README: all listed values are machine-learned estimates of what the stated method would give and should not be cited as calculations or measurements. Some random noise has been added.

Evaluating the best-site segregation energy for interstitial Cu at the TaN/SiGe(110) interface (remark: an idealized interface) with ML-estimated r²SCAN gives about -2.0 eV.
Going by ML-estimated r²SCAN, the interface segregation energy (lowest-energy interface site minus semiconductor bulk site) for Zr at an interstitial site placed at the HfH2-on-Si(111) interface (remark: an idealized interface) should be -2.3 eV.
For B at an interstitial site at the interface between Ti2N and Si(001) (remark: an idealized interface), we find the ML-estimated r²SCAN segregation energy (dopant energy at the best interface site minus that inside the semiconductor) to be -3.37 eV.
For CuS2 (relaxed from COD 9000742) on Si(110) with an extra Mo atom between lattice sites at the interface (remark: an idealized interface), the ML-estimated r²SCAN best-site segregation energy is -2.1 eV.
Using ML-estimated r²SCAN, we find that the segregation energy (best interface site versus semiconductor bulk, negative values favour pile-up) for the Cr_i defect at the interface of Si(111) with an overlayer of ZrCu5 (relaxed from COD 1524372) (remark: an idealized interface) is about -1.6 eV.
The segregation energy per atom (most stable interface position minus a position inside the semiconductor) for the P_Si substitutional defect at the boundary between Si(001) and a film of Ga (α-gallium) (remark: an idealized interface), according to ML-estimated r²SCAN, is -1.22 eV.
The predicted segregation energy (dopant energy at the best interface site minus that inside the semiconductor) for one Ta atom in an interstitial position at the boundary between Si(001) and a film of In0.8Nb0.2O1.7 (remark: an idealized interface; a learned potential made the glass), using ML-estimated r²SCAN, is -2.73 eV.
For reference, the ML-estimated r²SCAN interface segregation energy for interstitial F at the buried interface of Gd5Si3-covered Si(111) (remark: an idealized interface) is -3.8 eV.
With exchange and correlation described by ML-estimated r²SCAN, the segregation energy for Mo3Ga (relaxed from COD 4003990) on Si(110) with substitutional S at the interface (remark: an idealized interface) is -3.0 eV.
The table lists the ML-estimated r²SCAN interfacial segregation energy for one W atom in an interstitial position at the interface of Cd (hcp) on Si(110) (remark: an idealized interface) as -1.0 eV.
Evaluating the interface segregation energy for substitutional Sb in the interfacial region of Er2Pt/Si(001) (remark: an idealized interface) with ML-estimated r²SCAN gives about -1.3 eV.
For Al on the Si sublattice at the Cr3Si/Si(001) interface (remark: an idealized interface), we find the ML-estimated r²SCAN best-site segregation energy (interface minus semiconductor interior) to be -1.2 eV.
For reference, the ML-estimated r²SCAN best-site segregation energy for the Ni_i defect at the buried interface of Pt3Si-covered SiGe(001) (remark: an idealized interface) is -1.25 eV.
